Estimated by a model fitted to DFT

polar orthorhombic HfO2, Sc substituting for Hf paired with substitutional Si on the Hf sublattice by ML-estimated HSE06 → binding energy with pair and constituents neutral 0.62 eV